Output of a DFT surrogate for known or invented materials (not first-principles results)

## Y6Ta2OsO16 (space group #7)
ML-DFT (r2SCAN) results
hole mass: 10 m_e

## Rb3CaHg2F9 (space group P-4)
ML-DFT (r2SCAN) results
hole mass: 2.6 m_e

## PbReO4F (space group #12)
ML-r2SCAN+rVV10 results
hole mass: 1.9 m_e

## Rb2GdCrOsCl8 (space group #13)
ML-r2SCAN+U results
hole mass: 7 m_e

## YInP2O8 (space group Cmcm)
ML-r2SCAN+rVV10, without spin-orbit coupling, averaged at 300 K, over all directions results
mean hole mass: 2.4 mₑ

## RbBr (space group #221)
ML-r2SCAN+rVV10 results
hole mass: 1.5 m_e

## La2BiSbO7 (space group #74)
ML-DFT (r2SCAN) results
hole mass: 1.4 m_e

## Sc2S3 (space group #38)
ML-HSE06 + SOC results
hole mass: 0.6 m_e